monolayer GaSe on PtTe | ML-r2SCAN+rVV10 | energy per unit area to separate the interface into unrelaxed slabs: 0.28 J/m2
monolayer α-In2Se3 (tetrahedral In down) on Fe(110) | ML-r2SCAN+rVV10 | energy per unit area to separate the interface into unrelaxed slabs: 3.77 J/m2
monolayer ZrS2 on TiTe2 | ML-r2SCAN+rVV10 | energy per unit area to separate the interface into unrelaxed slabs: 0.26 J/m2
Cu(110) contact to ZrS₃ monolayer | ML-r2SCAN+rVV10 | energy per unit area to separate the interface into unrelaxed slabs: 1.98 J/m2
ZrC(100) contact to GeSe monolayer | ML-r2SCAN+rVV10 | energy per unit area to separate the interface into unrelaxed slabs: 1.03 J/m2
1T-TaS₂ contact to BiOBr monolayer | ML-r2SCAN+rVV10 | energy per unit area to separate the interface into unrelaxed slabs: 0.24 J/m2
graphite contact to GaTe monolayer | ML-r2SCAN+rVV10 | energy per unit area to separate the interface into unrelaxed slabs: 0.26 J/m2
HfN(100) contact to PbI₂ monolayer | ML-r2SCAN+rVV10 | energy per unit area to separate the interface into unrelaxed slabs: 1.74 J/m2
Au(111) contact to MoTe₂ monolayer | ML-r2SCAN+rVV10 | energy per unit area to separate the interface into unrelaxed slabs: 0.77 J/m2
monolayer GeSe on Bi(0001) | ML-r2SCAN+rVV10 | energy per unit area to separate the interface into unrelaxed slabs: 0.40 J/m2
Cd(101̄0) contact to Sb₂Te₃ monolayer | ML-r2SCAN+rVV10 | energy per unit area to separate the interface into unrelaxed slabs: 0.45 J/m2
monolayer MoS2 on WSi2(110) | ML-r2SCAN+rVV10 | energy per unit area to separate the interface into unrelaxed slabs: 0.95 J/m2
NiAl(110) contact to WSSe monolayer (Se side down) | ML-r2SCAN+rVV10 | energy per unit area to separate the interface into unrelaxed slabs: 0.45 J/m2
Tl(101̄0) contact to HfSe₂ monolayer | ML-r2SCAN+rVV10 | energy per unit area to separate the interface into unrelaxed slabs: 0.48 J/m2
Rh(111) contact to GaS monolayer | ML-r2SCAN+rVV10 | energy per unit area to separate the interface into unrelaxed slabs: 1.23 J/m2
NiAl(110) contact to antimonene monolayer | ML-r2SCAN+rVV10 | energy per unit area to separate the interface into unrelaxed slabs: 1.08 J/m2
monolayer WS2 on NiTe2 | ML-r2SCAN+rVV10 | energy per unit area to separate the interface into unrelaxed slabs: 0.29 J/m2
NiTe₂ contact to PtS₂ monolayer | ML-r2SCAN+rVV10 | energy per unit area to separate the interface into unrelaxed slabs: 0.30 J/m2
monolayer GeS on Ca2N | ML-r2SCAN+rVV10 | energy per unit area to separate the interface into unrelaxed slabs: 2.28 J/m2
Al(111) contact to WSSe monolayer (Se side down) | ML-r2SCAN+rVV10 | energy per unit area to separate the interface into unrelaxed slabs: 0.38 J/m2
Ir(111) contact to HfSe₂ monolayer | ML-r2SCAN+rVV10 | energy per unit area to separate the interface into unrelaxed slabs: 1.15 J/m2
VN(100) contact to BiOCl monolayer | ML-r2SCAN+rVV10 | energy per unit area to separate the interface into unrelaxed slabs: 0.42 J/m2
Mg(0001) contact to SnO monolayer | ML-r2SCAN+rVV10 | energy per unit area to separate the interface into unrelaxed slabs: 0.30 J/m2